Values estimated by a neural network for real and hypothetical materials (not calculations)

formula & space group & method & result \\
\hline
Ag1 Po3 Rb1 Th1 & Cmcm, #63 & ML-r²SCAN+rVV10 & κ$_{ph}$,min 0.241 W m⁻¹ K⁻¹ \\
Ag2 Br6 Te1 & R$\bar{3}$, #148 & ML-r²SCAN+rVV10 & electron effective mass along c 2.57 m0 \\